## Bi2Se3 (0001)/cubic C (100) stack
ML-r2SCAN+rVV10 results
shortest distance across: 2.0 Å